Crystal, Symmetry, System, Functional, Remark, Result
NiSi₃P₄, "I-42m, #121", at 300 K, ML-r2SCAN, -, isotopically pure κph 49 W m⁻¹ K⁻¹
Rb₃AuTe₂, "P4/mmm, #123", -, "ML-r2SCAN+rVV10, without spin-orbit coupling, averaged at 300 K, over all directions", -, average hole effective mass 1.80 m_0
YZn₃/aluminum nitride (0001), -, -, ML-r2SCAN with HSE06 band edges, this method failed a lab check, Schottky barrier Φn 2.48 eV
C₃H₇NS, "P2₁2₁2₁, #19", -, ML-r2SCAN+rVV10, -, effective mass of holes 5.4 m_0
CsTlRe2O8, P-1, -, ML-r2SCAN, -, ε(0) 7.7
Ba₆P₂ON, "C2/m, #12", -, ML-r2SCAN+rVV10, -, predicted VBM–CBM gap 0.00 eV
La₃AlSe₆, "Cmc2₁, #36", -, ML-r2SCAN and r2SCAN+rVV10, -, ε(0) 13.0
glassy Ge₃As₂, -, -, ML-r2SCAN+D3, a learned potential made the glass, predicted E_gap (excl. tail states) 1.29 eV